Estimates, from a fitted model

Columns: ML-estimated Debye temperature [kelvin]; ML-estimated average atomic volume [Å³]; ML-estimated formation enthalpy [eV/atom]; ML-estimated elastic modulus [gigapascals]; ML-estimated thermal conductivity k [W/(m K)]
Sn4Pt2Er3Al2 | 260 21 -0.89 121 11.7
La1.2Ca2.7Ru0.3Pt0.7O7.31 | 395 13.5 -2.73 135 2.04
Cr2SbS4 | 305 19.1 -0.69 85 2.01
GaPH9C2 | 263 10.8 -0.09 14.1 2.11
CuMg2Sr2As2O2 | 323 18.1 -1.78 112 2.48
CeTeMg (space group P-62m) | 212 30 -1.14 66 3.56
Bi2Sm | 158 30 -0.76 63 12.5
Os2Pb2O7 | 325 13.3 -1.22 173 3.48
metaarsenous acid (space group Pnma, no. 62) | 261 12.7 -1.17 30.4 2.65
Ni2TiZnO2 | 420 11.0 -1.51 178 5.1
Hf0.08Nb0.92 | 250 18.4 -0.03 86 24.7
Cr3N2O2Sr2 | 448 13.0 -1.58 201 4.34
GaP0.21Sb0.79 (space group F-43m, no. 216) | 291 26 -0.27 89 7.9
SrBi2Pd (space group Pnma) | 176 28 -0.67 58 11.3
K3GdC3O9 | 354 14.1 -2.26 56 1.70
W0.83Re0.17 | 380 15.5 -0.02 415 54
PPd2Ge | 253 15.3 -0.50 120 16.1
SnPd1.84Ni0.16Te2 | 179 22 -0.44 62 13.3
Ho2BC4 | 421 12.1 -0.39 178 18.0
RuSb3 | 269 24 -0.23 144 4.72
Lu0.96Li0.04SbCu4 | 270 15.6 -0.32 120 27.3
TbTe5 | 144 33 -0.67 37.3 15.8
Sm5Si0.96Ge2.04 (space group P63/mcm, no. 193) | 259 26 -0.85 103 1.26
GdP4Mo | 468 17.2 -0.83 197 6.1
Li7Ge13 | 334 18.3 -0.19 70 8.2
BaH2WS4 | 208 21 -0.96 38.4 1.62
WSi | 491 13.9 -0.24 372 28.1
PtSb1.69Sn0.31 | 257 23 -0.50 141 3.25
K2BaSnSe4 | 170 32 -1.36 29.0 0.92
Sn3Ir2Rh3 | 276 16.2 -0.40 192 13.9
TlRbS2 | 158 29 -0.76 29.8 0.88
YGaB2Pd2 | 379 13.8 -0.65 184 18.6